W$_2$SnBaO$_8$ (P2$_1$)
functional: ML-r2SCAN+rVV10 shifted to the HSE06 gap
index of refraction at 589 nm: 2.18

CdBaPF (P4/nmm)
functional: ML-r2SCAN shifted to the HSE06 gap
index of refraction at 589 nm: 2.92

GaCd$_2$AgTe$_4$ (I$\bar{4}$2m)
functional: ML-r2SCAN+rVV10 shifted to the HSE06 gap
index of refraction at 589 nm: 3.33

MoZrSe$_4$ (Cmm2)
functional: ML-r2SCAN+rVV10 shifted to the HSE06 gap
index of refraction at 589 nm: 3.93

CrCu$_2$TlBr$_8$ (P$\bar{1}$)
functional: ML-r2SCAN+U+rVV10 shifted to the HSE06 gap
index of refraction at 589 nm: 2.31

Pd$_2$Sc$_3$Mg$_2$S$_3$Br$_{15}$ (P2/c)
functional: ML-r2SCAN shifted to the HSE06 gap
index of refraction at 589 nm: 2.47

FeCa$_2$As$_2$ (Cmc2$_1$)
functional: ML-r2SCAN shifted to the HSE06 gap
index of refraction at 589 nm: 3.91

SnBa$_2$S$_4$ (I4/mmm)
functional: ML-r2SCAN shifted to the HSE06 gap
index of refraction at 589 nm: 2.61

CsAg2RhF6 (R-3)
functional: ML-r2SCAN shifted to the HSE06 gap
index of refraction at 589 nm: 1.64

PaNdBa$_2$S$_6$ (P2$_1$/c)
functional: ML-r2SCAN+rVV10 shifted to the HSE06 gap
index of refraction at 589 nm: 2.48

PdLiF$_5$ (C2/c)
functional: ML-r2SCAN shifted to the HSE06 gap
index of refraction at 589 nm: 1.88

MnTi$_2$SrBaO$_7$ (C2/m)
functional: ML-r2SCAN shifted to the HSE06 gap
index of refraction at 589 nm: 2.32

monoclinic BaYCr₂O₈ (C2, #5)
functional: ML-r2SCAN+U shifted to the HSE06 gap
index of refraction at 589 nm: 2.08

SbPO$_2$F$_6$ (Cm)
functional: ML-r2SCAN+rVV10 shifted to the HSE06 gap
index of refraction at 589 nm: 1.46

InTlAs$_2$O$_7$ (R3)
functional: ML-r2SCAN shifted to the HSE06 gap
index of refraction at 589 nm: 1.86

UHfK$_6$Ge$_8$O$_{20}$ (P1)
functional: ML-r2SCAN shifted to the HSE06 gap
index of refraction at 589 nm: 1.76

FeTlF$_4$ (P$\bar{1}$)
functional: ML-r2SCAN+U shifted to the HSE06 gap
index of refraction at 589 nm: 1.78

P$_{28}$H$_{20}$Au$_2$ (P$\bar{1}$)
functional: ML-r2SCAN+rVV10 shifted to the HSE06 gap
index of refraction at 589 nm: 2.66

SnBeN$_2$ (Pmc2$_1$)
functional: ML-r2SCAN+rVV10 shifted to the HSE06 gap
index of refraction at 589 nm: 2.51

HfY$_3$K$_3$Se$_8$ (R$\bar{3}$m)
functional: ML-r2SCAN+rVV10 shifted to the HSE06 gap
index of refraction at 589 nm: 2.51

Ca$_5$SiSnBr$_4$Cl$_6$ (Pc)
functional: ML-r2SCAN+rVV10 shifted to the HSE06 gap
index of refraction at 589 nm: 2.16

C$_{13}$H$_{11}$Cl$_2$NO$_2$S (P$\bar{1}$)
functional: ML-r2SCAN+rVV10 shifted to the HSE06 gap
index of refraction at 589 nm: 1.81

MgB$_{12}$C$_2$ (P2$_1$/c)
functional: ML-r2SCAN shifted to the HSE06 gap
index of refraction at 589 nm: 2.81

C$_2$H$_6$FCuSe (Pnnm)
functional: ML-r2SCAN+rVV10 shifted to the HSE06 gap
index of refraction at 589 nm: 1.81

MgCr2ZrS6 (R3)
functional: ML-r2SCAN shifted to the HSE06 gap
index of refraction at 589 nm: 3.65

Cd$_3$Li$_2$O$_4$ (R$\bar{3}$m)
functional: ML-r2SCAN shifted to the HSE06 gap
index of refraction at 589 nm: 2.20

Li$_6$PO$_5$Br (P1)
functional: ML-r2SCAN+U shifted to the HSE06 gap
index of refraction at 589 nm: 1.65

CeBiTeBr$_4$ (I$\bar{4}$)
functional: ML-r2SCAN shifted to the HSE06 gap + spin-orbit coupling
index of refraction at 589 nm: 2.56

monoclinic ordered Rb₀.₇₅Li₀.₂₅F (C2/m, No. 12)
functional: ML-r2SCAN shifted to the HSE06 gap
index of refraction at 589 nm: 1.43

Ca5V2O10 (Amm2)
functional: ML-r2SCAN+U shifted to the HSE06 gap
index of refraction at 589 nm: 1.96

ThCrAsO$_6$ (P$\bar{3}$1c)
functional: ML-r2SCAN+U shifted to the HSE06 gap
index of refraction at 589 nm: 2.03

Rh$_2$PdNa$_2$Se$_6$ (C2/m)
functional: ML-r2SCAN shifted to the HSE06 gap
index of refraction at 589 nm: 3.98